# Estimates from a network trained on simulations (not calculations)

According to ML-r2SCAN, La₂Cu₅Zn₁₂ in No. 166 has a minimum plasma energy ħω_p of 3.78 eV.